ML estimates for real and hypothetical materials (not simulated directly)

ML-r2SCAN+rVV10 run on MgCl₂(0001) [P3̄m1]/SmSI(0001) [R3̄m] interface (remark: this method failed a lab check) finished: W_sep = 0.15 J/m²
ML-r2SCAN+rVV10 run on TiN(100) [Fm3̄m]/InP(100) [F4̄3m] interface, lattice match 2 (remark: this method failed a lab check) finished: W_sep = 1.08 J/m²
ML-r2SCAN+rVV10 run on CrB(010) [Cmcm]/CuScS₂(112̄0) [P3m1] interface (remark: this method failed a lab check) finished: W_sep = 2.34 J/m²
ML-r2SCAN+rVV10 run on MgWO₄(110) [P2/c]/NdCd(111) [Pm3̄m] interface (remark: this method failed a lab check) finished: W_sep = 2.04 J/m²
ML-r2SCAN+rVV10 run on P63/mmc Hf(0001) on R3m InSe(0001), fit 2 (remark: this method failed a lab check) finished: W_sep = 2.10 J/m²
ML-r2SCAN+rVV10 run on Si₂CN₄(100) [Aea2]/La₂SiO₅(010) [P2₁/c] interface (remark: this method failed a lab check) finished: W_sep = 1.44 J/m²
ML-r2SCAN+rVV10 run on Pd₄S(100) [P4̄2₁c]/AgCoO₂(0001) [P6₃/mmc] interface (remark: this method failed a lab check) finished: W_sep = 2.57 J/m²
ML-r2SCAN+rVV10 run on Mg(0001) [P6₃/mmc]/BaSnF₆(101̄0) [R3̄] interface, lattice match 4 (remark: this method failed a lab check) finished: W_sep = 1.73 J/m²
ML-r2SCAN+rVV10 run on ZrW₂(110) [Fd3̄m]/Sr₃SiO₅(100) [P4/ncc] interface, lattice match 2 (remark: this method failed a lab check) finished: W_sep = 1.80 J/m²
ML-r2SCAN+rVV10 run on I4122 CdAs2(110) on R-3m Bi2GeTe4(0001) (remark: this method failed a lab check) finished: W_sep = 0.36 J/m²
ML-r2SCAN+rVV10 run on CuAlTe₂(001) [I4̄2d]/BaSnO₃(100) [Pm3̄m] interface (remark: this method failed a lab check) finished: W_sep = 0.47 J/m²
ML-r2SCAN+rVV10 run on Ta₂C(0001) [P3̄m1]/SrCaSi(100) [Pnma] interface (remark: this method failed a lab check) finished: W_sep = 1.68 J/m²
ML-r2SCAN+rVV10 run on I4/mcm CuAl2(110) on Fm-3m K2O(111) (remark: this method failed a lab check) finished: W_sep = 0.50 J/m²
ML-r2SCAN+rVV10 run on Cmc21 ZrGeTe4(010) on P63/mmc InSe(0001) (remark: this method failed a lab check) finished: W_sep = 0.20 J/m²
ML-r2SCAN+rVV10 run on Pt(111) [Fm3̄m]/MgO(100) [Fm3̄m] interface, lattice match 2 (remark: this method failed a lab check) finished: W_sep = 0.99 J/m²
ML-r2SCAN+rVV10 run on Pnma SrGd2O4(001) on Pnma BaI2(001) (remark: this method failed a lab check) finished: W_sep = 0.63 J/m²